Wherever a method is named below, the value is a machine-learned estimate of what it would give, not a calculation or measurement. Some random noise has been added.

Applied to one F atom in place of a host Ge atom and Cu substituting for Si side by side in SiGe, ordered as zinc blende (the real alloy is random), estimated HSE06 gives the complex binding energy (sum of the two neutral formation energies minus that of the neutral pair) as 2.1 eV.
According to estimated HSE06, the pairwise binding energy for one vanadium atom in an interstitial position and the V_O defect on neighbouring sites in MgO (Fm-3m) (remark: all defects neutral) equals 3.6 eV.
For Pd(001) on rutile-type IrO2(110) with 0.77 ML of Cl trapped beneath the film (remark: this method has passed no lab check, and failed one on pairs that react), we find the estimated r2SCAN+rVV10 work of separation after relaxation to be 1.5 J/m2.
The entry for an extra B atom between lattice sites adjacent to a single S interstitial in Ge (Fd-3m) records the estimated HSE06 pair dissociation energy (energy needed to split the neutral pair into isolated neutral defects) as 1.5 eV.
Within the estimated HSE06 approximation, the binding energy (neutral pair relative to its separate neutral parts, positive if bound) for SiGe, ordered as zinc blende (the real alloy is random) with Ni on the Ge sublattice sitting right next to an interstitial W atom takes the value 1.77 eV.
In estimated HSE06, the binding energy associated with SiGe, ordered as zinc blende (the real alloy is random) with one Sb atom in place of a host Ge atom sitting right next to the In_Si substitutional defect (remark: all defects neutral) is about 1.3 eV.
In this work, the segregation energy (minimum dopant energy over interface sites minus its energy within the semiconductor) for interstitial Hf where V3Ge meets Si(110) (remark: an idealized interface) at the estimated r2SCAN level is -2.8 eV.
In estimated HSE06, the pairing energy (isolated neutral defects minus neutral pair, positive if bound) associated with the Pd interstitial immediately neighbouring a single P atom replacing Si in SiGe (F-43m) is 0.5 eV.
The estimated r2SCAN segregation energy (energy change on moving the dopant from inside the semiconductor to its most stable interface site) for the Cl_i defect placed at the amorphous Ga0.7La0.3O1.5-on-Si(001) interface (remark: an idealized interface; a learned potential made the glass) is about -6.1 eV.
If estimated r2SCAN is used for Ca5Ge3 on SiGe(110) with an extra Nb atom between lattice sites at the interface (remark: an idealized interface), the resulting minimum segregation energy (interface minus semiconductor interior, at the most favourable site) is -1.46 eV.
Applied to a single As atom replacing Si where Gd meets Si(001) (remark: an idealized interface), estimated r2SCAN gives the interfacial dopant segregation energy as -2.6 eV.
For a system consisting of interstitial Hf at the K/Si(111) interface (remark: an idealized interface), the estimated r2SCAN segregation energy per atom (most stable interface position minus a position inside the semiconductor) is -1.4 eV.
Modelling the Nb(110)/wurtzite-type GaN(10-10) junction incorporating an amount of C equivalent to 0.72 ML (remark: not checked against measurements) with estimated r2SCAN, one finds that the relaxed work of adhesion is 1.30 J/m².
